Estimated by a model fitted to DFT

At the estimated r2SCAN level, migration of the Sb_Sn–Vac_Sn pair in rutile SnO2 (q = -3) shows a migration barrier of 3.23 eV.